Surrogate-model predictions

surrogate r²SCAN+rVV10 predicts that a film of SrSn (010) on TiGe₂ (010) has a work of separation of 1.02 J/m².